Properties predicted by machine learning for possibly hypothetical materials (not calculations).

| Compound | Symmetry | Case | Functional | Remark | Ionization energy [eV] |
|---|---|---|---|---|---|
| Mg$_8$NiO$_{19}$PbV$_5$ | Cm, No. 8 | (51$\bar{2}$) face, from the bulk band edges | ML-r²SCAN | - | 3.7 |
| InGa3As4 | P-43m | (210) surface, from the bulk band edges | ML-r2SCAN+rVV10 | - | 4.9 |
| Ba2CuGaS4 | P21/m | (001) surface, from the bulk band edges | ML-r²SCAN | - | 3.5 |
| CrNbO$_4$ | I4$_1$md, No. 109 | (110) face, from the bulk band edges | ML-r2SCAN+U | - | 7.1 |
| BaGa$_4$O$_7$ | Pmn2$_1$, No. 31 | (010) face, from the bulk band edges | ML-HSE | - | 8.1 |
| CsAsH | C2/m | (310) surface, from the bulk band edges | ML-HSE | - | 3.2 |
| FLuO$_3$Se | P2$_1$/c, No. 14 | (001) face, from the bulk band edges | ML-HSE | - | 7.9 |
| Cs$_2$F$_6$Ge | Fm$\bar{3}$m, No. 225 | (110) face, from the bulk band edges | ML-r²SCAN | - | 9.1 |
| F$_5$GaMg | C222$_1$, No. 20 | (001) face, from the bulk band edges | ML-r²SCAN | - | 10.9 |
| Br$_3$CsMg | Pm$\bar{3}$m, No. 221 | (100) face, from the bulk band edges | ML-r²SCAN | - | 6.2 |
| SrCa2P2 | P-3m1 | (01-12) surface, from the bulk band edges | ML-r2SCAN+rVV10 | - | 3.8 |
| Rb3In2Br9 | P63/mmc | (0001) surface, from the bulk band edges | ML-HSE | - | 7.0 |
| Bi$_2$Ge$_3$Se$_6$ | R$\bar{3}$m, No. 166 | (10$\bar{1}$16) face, from the bulk band edges | ML-r2SCAN+rVV10 | - | 4.7 |
| RhSSb | P2$_1$3, No. 198 | (210) face, from the bulk band edges | ML-HSE | - | 5.5 |
| DyO$_4$Se | P2/c, No. 13 | (010) face, from the bulk band edges | ML-HSE | 4f levels left out | 7.9 |
| Ca$_3$O$_6$W | C2/m, No. 12 | (111) face, from the bulk band edges | ML-r²SCAN | - | 6.3 |